V$_4$Ge$_4$SbAs$_3$ (space group I4/m); ML-r2SCAN; plasma frequency 2.18 eV